Output of a DFT surrogate for materials that may not exist (not simulated directly)

When the interface of AlAs0.8125P0.1875 with In0.0625Al0.9375As0.125Sb0.875 on Hg0.0625Cd0.9375S(001) is calculated with ML-HSE06+SOC (remark: this method failed a lab check), the valence band discontinuity ΔEv (positive if higher in AlAs0.8125P0.1875) is -0.9 eV.

When the interface of Al0.0625Ga0.9375N with In0.25Ga0.75N on Al0.5625Ga0.4375N(0001) is calculated with ML-HSE06+SOC (remark: this method failed a lab check), the valence band discontinuity ΔEv (positive if higher in Al0.0625Ga0.9375N) is -0.4 eV.

When the interface of Ge with AlAs0.625P0.375 on Ge0.9375Sn0.0625(001) is calculated with ML-HSE06+SOC (remark: this method failed a lab check), the valence band discontinuity ΔEv (positive if higher in Ge) is 1.2 eV.

We ran ML-HSE06+SOC on the interface of In0.1875Al0.8125As with Zn0.4375Cd0.1875Mg0.375S0.375Se0.625 on Zn0.6875Cd0.3125S(001) (remark: this method failed a lab check) and found that its valence band discontinuity ΔEv (positive if higher in In0.1875Al0.8125As) is 1.1 eV.